According to ML-r²SCAN shifted to the HSE06 gap, Sr$_3$USc$_2$As$_6$ (C2/m) has an efficiency of an ideal solar cell 0.5 μm thick by direct absorption of 26 %. At the ML-r²SCAN shifted to the HSE06 gap level, Li$_4$In$_3$RhO$_8$ (R$\bar{3}$m) shows an efficiency of an ideal solar cell 0.5 μm thick by direct absorption of 0 %.